Learned estimates of DFT results for possibly hypothetical materials (not first-principles results).

junction between In0.25Ga0.75As0.6875Sb0.3125 and InP1−xSbx (x = 0.25) on a (001) GaP0.375Sb0.625 substrate
functional: ML-HSE06 with spin–orbit coupling
estimated bandgap of InP0.75Sb0.25: 0.70 eV

junction between AlAs1−xPx (x = 0.25) and InxAl1−xAs (x = 0.25) on a (001) InP substrate
functional: ML-HSE06 with spin–orbit coupling
estimated bandgap of In0.25Al0.75As: 1.77 eV

junction between ZnxMg1−xSe (x = 0.4375) and MgS on a (001) ZnTe substrate
functional: ML-HSE06 with spin–orbit coupling
estimated bandgap of MgS: 3.75 eV

junction between Si0.75Ge0.21875Sn0.03125 and Si on a (001) Si0.875Ge0.125 substrate
functional: ML-HSE06 with spin–orbit coupling
estimated bandgap of Si: 1.05 eV

junction between InxAl1−xAs (x = 0.8125) and Cd0.25Mg0.75S0.6875Se0.3125 on a (001) InP substrate
functional: ML-HSE06 with spin–orbit coupling
estimated bandgap of Cd0.25Mg0.75S0.6875Se0.3125: 3.22 eV

junction between InxGa1−xAs (x = 0.4375) and Al0.5Ga0.5As0.0625P0.9375 on a (001) AlAs0.4375P0.5625 substrate
functional: ML-HSE06 with spin–orbit coupling
estimated bandgap of Al0.5Ga0.5As0.0625P0.9375: 1.99 eV

junction between GaAs and Al0.0625Ga0.9375As0.75Sb0.25 on a (001) In0.125Ga0.875As substrate
functional: ML-HSE06 with spin–orbit coupling
estimated bandgap of Al0.0625Ga0.9375As0.75Sb0.25: 0.99 eV

In0.5625Ga0.4375As/InP0.5625Sb0.4375 on InAs(001)
functional: ML-HSE06 with spin–orbit coupling
estimated bandgap of InP0.5625Sb0.4375: 0.529 eV

junction between AlxGa1−xAs (x = 0.5) and ZnSe1−xTex (x = 0.1875) on a (110) GaAs substrate
functional: ML-HSE06 with spin–orbit coupling
estimated bandgap of ZnSe0.8125Te0.1875: 2.02 eV

In0.5625Al0.4375As/AlAs0.75Sb0.25 on In0.25Ga0.75As(001)
functional: ML-HSE06 with spin–orbit coupling
estimated bandgap of AlAs0.75Sb0.25: 1.58 eV

junction between In0.8125Ga0.1875As0.8125Sb0.1875 and In0.25Al0.75As0.375Sb0.625 on a (001) InAs substrate
functional: ML-HSE06 with spin–orbit coupling
estimated bandgap of In0.25Al0.75As0.375Sb0.625: 1.42 eV

junction between GaAs1−xSbx (x = 0.625) and In0.0625Al0.9375As0.9375Sb0.0625 on a (110) In0.625Al0.375P substrate
functional: ML-HSE06 with spin–orbit coupling
estimated bandgap of In0.0625Al0.9375As0.9375Sb0.0625: 1.82 eV